# Surrogate-model predictions for known or invented materials (not calculations)

Calculations on Cs₂LiGaF₆ (P-3m1, no. 164) with ML-DFT (r2SCAN) yield a ρ of 4.38 g/cm³.
Calculations on Hf7Mg7Si3B10 (P-6m2) with ML-DFT (r2SCAN) yield a ρ of 6.84 g/cm³.